Predictions of a model fitted to DFT for materials that may not exist:

Calculations on WMn$_3$ (P4/mmm) with ML-DFT-r2SCAN yield a plasma frequency of 3.9 eV.

Calculations on Ca$_4$Ni$_3$Pt$_8$Au (Pca2$_1$) with ML-DFT-r2SCAN yield a plasma frequency of 3.2 eV.

Calculations on Ba6Cd2AgSb12Pd9 (P-42m) with ML-DFT-r2SCAN yield a plasma frequency of 3.3 eV.

With ML-DFT-r2SCAN, we obtain for LuPtAl (Pnma) a plasma frequency of 4.0 eV.

With ML-DFT-r2SCAN, we obtain for Pt$_7$Au$_2$ (P$\bar{3}$1m) a plasma frequency of 6.3 eV.

Calculations on Mg$_2$Mn$_4$PdRh$_5$ (Pm) with ML-DFT-r2SCAN yield a plasma frequency of 3.0 eV.

With ML-r²SCAN, from the Fermi surface, we obtain for Al3Ag4Zn (R3m) an average plasma frequency of 6.9 eV.

With ML-DFT-r2SCAN, we obtain for Be$_5$Sn$_2$Ge$_2$ (Cmce) a plasma frequency of 4.8 eV.